Surrogate-model predictions

Task: estimate the ML-r²SCAN+rVV10 result for a film of tetragonal Nb₅Ge₃ (110) on delafossite PtCoO₂ (0001).
Answer: work of separation 6.45 J/m^2

Task: estimate the ML-r²SCAN+rVV10 result for Pt (111) in contact with C49-type TiSi₂ (010) (remark: this method has passed no lab check, and failed one on pairs that react).
Answer: work of separation 4.88 J/m^2

Q: What does ML-r²SCAN+rVV10 give for a film of body-centered tetragonal In (101) on orthorhombic NbB (001)?
A: The work of separation is 2.53 J/m^2.

Task: estimate the ML-r²SCAN+rVV10 result for Pm-3m HoTl(100) on Fm-3m Al(100).
Answer: work of separation 2.32 J/m^2